Estimated by a model fitted to DFT

We ran ML-estimated HSE06 on the first-neighbour pair formed by an interstitial Fe atom and Ca occupying one Hf site in monoclinic HfO2 (P21/c) and found that its binding energy for Ca_Hf(-2) + Fe_i(+3) → Ca_Hf–Fe_i(+1) is 2.1 eV.